Machine-learning estimates, not calculations

ML-r²SCAN+rVV10 run on film of trigonal AgScSe₂(101̄0) on rhombohedral TlErS₂(0001) finished: ideal work of separation = 0.42 J/m2
ML-r²SCAN+rVV10 run on film of cubic ZrRh₃(110) on cubic ErSb(100) finished: ideal work of separation = 2.95 J/m2
ML-r²SCAN+rVV10 run on film of L12 Ni₃Si(110) on 3C-Ag(100) finished: ideal work of separation = 2.79 J/m2
ML-r²SCAN+rVV10 run on film of fcc Cu(100) on B2 PrHg(100) finished: ideal work of separation = 2.57 J/m2
ML-r²SCAN+rVV10 run on film of hexagonal Tm(101̄1) on orthorhombic Ru₅Si₃(010) finished: ideal work of separation = 4.22 J/m2
ML-r²SCAN+rVV10 run on film of tetragonal Ti₂N(110) on tetragonal TaP(001) finished: ideal work of separation = 4.34 J/m2
ML-r²SCAN+rVV10 run on P4/nmm TmOI(001) on F-43m InP(100) finished: ideal work of separation = 0.22 J/m2
ML-r²SCAN+rVV10 run on film of orthorhombic HfSi₂(010) on inverse perovskite Ti₃InN(100) finished: ideal work of separation = 3.76 J/m2
ML-r²SCAN+rVV10 run on film of cubic PdCu₃(100) on orthorhombic GeSe(001) (remark: this method failed a lab check: work of separation) finished: ideal work of separation = 1.66 J/m2
ML-r²SCAN+rVV10 run on Aea2 Si2CN4(100) on P-3m1 ZrSe2(0001) finished: ideal work of separation = 0.31 J/m2
ML-r²SCAN+rVV10 run on film of rhombohedral Bi₃Se₄(0001) on tetragonal WSi₂(110) finished: ideal work of separation = 1.47 J/m2
ML-r²SCAN+rVV10 run on I41/amd Sn(101) on P-3m1 Er2O2Se(0001) (remark: this method failed a lab check: work of separation) finished: ideal work of separation = 0.73 J/m2